Values estimated by a neural network for real and hypothetical materials

Formula, Space group, Method, "Optical dielectric constant (imaginary part, 633 nm)"
Sr6BeGe6Ru3Pt, Pmm2, ML-r2SCAN meta-GGA, 12.8
BiInZn2, P4/mmm, ML-r²SCAN+rVV10, 23.7
CrMn6Ga4, P-6m2, ML-r2SCAN meta-GGA, 19.1
YLaSb2, P4/mmm, ML-r2SCAN meta-GGA, 10.8
Ag30Cu2Mn2Ti2La, C2/m, ML-r2SCAN meta-GGA, 16.4
Ag2Au4Zn5, P2/m, ML-r2SCAN meta-GGA, 16.8
IrSc2, Fd-3m, ML-r2SCAN meta-GGA, 24.1
ScIP, P-62m, ML-r2SCAN meta-GGA, 5.8
Cd4Sn5Y, P4/mmm, ML-r2SCAN meta-GGA, 22.5
calcium iridate, R-3c, ML-r2SCAN meta-GGA, 3.1
CdCu3Ca4, Pmm2, ML-r2SCAN meta-GGA, 8.2
IrInScY, P4mm, ML-r2SCAN meta-GGA, 18.2